# Learned estimates of DFT results for possibly hypothetical materials (not first-principles results)

With ML-r²SCAN+rVV10, we obtain for tetragonal AgTaF6(001) grown on monoclinic HfSe3(001) (remark: this method failed a lab check) a work of separation of 0.31 J m-2.

With an ML model of a learned potential, we obtain for amorphous Al79Y21 oxide a mass density ρm of 3.50 g/cm3.

With ML-r²SCAN+rVV10, we obtain for C26H42Cl4N4O [P1] (remark: without LO-TO splitting) a highest Γ-point phonon frequency of 3463 cm-1.

With ML-r2SCAN, we obtain for the (Sn_Zr + Zr_Sn) defect complex in Mg2ZrSn [P4/mmm] (charge: 0) an antisite pair formation energy (nearby sites) of 2.10 eV.

With ML-r2SCAN, we obtain for the crystalline NiW/amorphous Al2O3 interface (remark: a learned potential made the glass) an unrelaxed Wad of 2.51 J m-2.

With ML-HSE06 + spin-orbit coupling, we obtain for a Si/In0.3125Al0.6875As0.5625Sb0.4375 heterostructure, strained to GaP (001) (remark: this method failed a lab check) an Ec(In0.3125Al0.6875As0.5625Sb0.4375) - Ec(Si) of 0.03 eV.

Calculations on the crystalline W3Ag/amorphous Al2O3 interface, interfacial oxygen 2 nm⁻² with ML-r2SCAN (remark: a learned potential made the glass; this method failed a lab check) yield an effective metal work function of 4.37 eV.

With ML-r²SCAN+rVV10, we obtain for cubic CaTe(100) grown on tetragonal CdZnTe2(100) [zincblende (110)] (remark: this method failed a lab check) a work of separation of 0.33 J m-2.

With ML-r2SCAN, we obtain for Hg4Fe4Pd13 [F-43m] a predicted VBM–CBM gap of 0.00 eV.

With an ML model of the study of adsorption in HSE06+D4 (starting from r²SCAN's structures), we obtain for the (100) face of Ti12In10Te3S36 [P21/c] a H* adsorption energy ΔE_ads (hybrid DFT, HSE06+D4) of -0.25 eV.

Calculations on Fe3In [P4/mbm] with ML-r2SCAN yield a bulk modulus K of 127 GPa.

Calculations on amorphous Si81Al19 oxide with ML-r2SCAN (remark: a learned potential made the glass) yield a predicted band gap (tail states included) of 5.01 eV.

Calculations on amorphous S35Sb14In13Se38 with ML-r²SCAN+rVV10 (remark: a learned potential made the glass) yield a formation energy relative to the pure elements of -0.25 eV per atom.

With ML-r²SCAN+rVV10, we obtain for the (010) face of Mg2ZrTe4 [Cmmm] a VBM depth below vacuum of 5.30 eV.

With ML-RPBE, we obtain for the (10-12) surface of Fe2Tc3Ga [P-3m1] a RPBE adsorption energy of O of -0.81 eV.

With ML-r²SCAN+rVV10, we obtain for Ba5P9 [Fdd2] a bare plasma frequency ωpl of 1.01 eV.

Calculations on the neutral point defect Va_O in W2Se3O [P3m1] (O-rich) with ML-r²SCAN+rVV10 yield an energy of formation of 4.44 eV.

With ML-r2SCAN, we obtain for the (111) face of BaSnO3 [Pm-3m] (from the bulk band edges) a VBM depth below vacuum of 5.07 eV.

Calculations on AlGaAs2(001) covered by MgCu2 with ML-r2SCAN yield an areal energy density of the interface of 0.53 J m-2.

With ML-r²SCAN+U, we obtain for Ce3Am3MnAl6Cd3O22 [P2/m] a ΔEf of -3.12 eV per atom.

Calculations on SrRh2SnSi [P4/nmm] with ML-r2SCAN yield a ΔEf of -0.83 eV per atom.

Calculations on ScMg2Ge [P63/mmc] with ML-r2SCAN yield a bulk modulus K of 62 GPa.

Calculations on the point defect Va_Hf in HfThS4 [P-1] (at the defect's most favorable μ limit) with ML-r²SCAN with HSE06 band edges (remark: further charges may be stable) yield a defect formation enthalpy with the Fermi energy at midgap of 2.53 eV.

With ML-r2SCAN, we obtain for the As impurity in Rh at T = 500 K a free energy change per solute atom on segregation from the bulk to grain boundaries of -0.89 eV.